Output of a DFT surrogate for materials that may not exist (not first-principles results)

We ran ML-r2SCAN+rVV10 with HSE06 band edges on a SrS (100)/TiO<sub>2</sub> (110) [P4<sub>2</sub>/mnm] stack and found that its ΔE<sub>v</sub> (SrS relative to TiO<sub>2</sub>) is 2.18 eV.
When a GaSb (110)/CsAuCl<sub>3</sub> (112) stack is calculated with ML-r2SCAN+rVV10 with HSE06 band edges, the ΔE<sub>v</sub> (GaSb relative to CsAuCl<sub>3</sub>) is 0.96 eV.
When a CaSb<sub>2</sub>O<sub>6</sub> (11-20)/GaAs (100) stack, fit 2 is calculated with ML-r2SCAN+rVV10 with HSE06 band edges, the ΔE<sub>v</sub> (CaSb<sub>2</sub>O<sub>6</sub> relative to GaAs) is -3.60 eV.
We ran ML-r2SCAN+rVV10 with HSE06 band edges on a LaSF (001)/SnTe (110) stack and found that its ΔE<sub>v</sub> (LaSF relative to SnTe) is -2.59 eV.